Machine-learning estimates, not calculations

estimated hybrid DFT (HSE06) gives interstitial bismuth diffusion in θ-alumina in C2/m, #12 (+5 charge state) a migration barrier of 2.49 eV. estimated hybrid DFT (HSE06) gives interstitial F next to interstitial N in α-quartz SiO2 in P3221 an E_bind for EF at midgap (energy released on pairing) of 1.32 eV. estimated hybrid DFT (HSE06) gives As on Hf's site next to Ta on Hf's site in monoclinic HfO2 in P21/c (remark: shallow levels aren't counted) a (-3/-2) thermodynamic transition level above the valence band edge of 5.07 eV. ML-predicted hybrid DFT (HSE06) predicts that the Ge_Zr-Si_Zr associate in monoclinic zirconia in P21/c, #14 (remark: shallow levels aren't counted) has a (+1/+2) thermodynamic transition level above the valence band edge of 0.35 eV. ML-estimated hybrid DFT (HSE06) gives the O_C-Se_Si associate in 4H-silicon carbide an E_bind for (O_C-Se_Si)^{+2} formed from O_C^{+1} + Se_Si^{+1} (energy released on pairing) of 2.27 eV. ML-hybrid DFT (HSE06) predicts that the P_Ge-Co_i associate in α-quartz germanium dioxide has an E_bind for (P_Ge-Co_i)^{0} formed from P_Ge^{+1} + Co_i^{-1} (energy released on pairing) of 1.65 eV. estimated hybrid DFT (HSE06) gives the Ba_Y-Ge_Y associate in bixbyite yttrium oxide an E_bind for EF at the CBM (energy released on pairing) of -0.55 eV. ML-DFT (r2SCAN) gives interstitial iron diffusion in ordered ferroelectric HZO in Pc, #7 (+3 charge state) a migration barrier of 2.52 eV. ML-estimated hybrid DFT (HSE06) gives the Ba_W-H_i associate in 2H-tungsten diselenide in P63/mmc, #194 (remark: shallow levels aren't counted) a (0/+1) thermodynamic transition level above the valence band edge of 0.23 eV. ML-predicted hybrid DFT (HSE06) predicts that diffusion of scandium-site copper via scandium vacancies in bixbyite scandium oxide in Ia-3, #206 (-5 charge state) has a migration barrier of 2.14 eV. surrogate hybrid DFT (HSE06) predicts that the Fe_i-N_i associate in diamond cubic silicon in Fd-3m, #227 (remark: shallow levels aren't counted) has a (0/+1) thermodynamic transition level above the valence band edge of 0.55 eV. ML-estimated hybrid DFT (HSE06) gives the Be_La-C_La associate in hexagonal lanthanum oxide in P-3m1, #164 (remark: shallow levels aren't counted) a (0/+1) thermodynamic transition level above the valence band edge of 1.21 eV.